According to ML-DFT (r2SCAN), AlGaN2(10-10) with a Ti2In5 overlayer has a specific interface energy γi of 0.88 J/m^2. At the ML-DFT (r2SCAN) level, BP(001) with a Ni5Ga3 overlayer shows a specific interface energy γi of 1.17 J/m^2. According to ML-DFT (r2SCAN), HfZn2 on InP(110) has a specific interface energy γi of 0.26 J/m^2. According to ML-DFT (r2SCAN), Ni3Si on GaP(110) has a specific interface energy γi of 1.09 J/m^2. According to ML-DFT (r2SCAN), HfIr3 on CdZnTe2(110) has a specific interface energy γi of 1.07 J/m^2. According to ML-DFT (r2SCAN), AuSn on ZnS(001) has a specific interface energy γi of 0.74 J/m^2. At the ML-DFT (r2SCAN) level, V2AlC on BP(110) shows a specific interface energy γi of 0.99 J/m^2. According to ML-DFT (r2SCAN), CdS(000-1) with a NbAl3 overlayer has a specific interface energy γi of 0.50 J/m^2. At the ML-DFT (r2SCAN) level, IrGe on α-Ga2O3(0001) shows a specific interface energy γi of 1.47 J/m^2. According to ML-DFT (r2SCAN), AlN(000-1) with a PdPb2 overlayer has a specific interface energy γi of 2.01 J/m^2. According to ML-DFT (r2SCAN), VB2 on ZnO(10-10) has a specific interface energy γi of 1.56 J/m^2. According to ML-DFT (r2SCAN), GaSb(001) with a TiNi3 overlayer has a specific interface energy γi of 1.09 J/m^2. According to ML-DFT (r2SCAN), BP(110) with an YPd overlayer has a specific interface energy γi of 0.47 J/m^2. At the ML-DFT (r2SCAN) level, AlAs(110) with a VIr overlayer shows a specific interface energy γi of 1.15 J/m^2. According to ML-DFT (r2SCAN), SiGe(001) with a TiRh3 overlayer has a specific interface energy γi of -0.61 J/m^2. According to ML-DFT (r2SCAN), NiGa on GaN(10-10) has a specific interface energy γi of 1.41 J/m^2.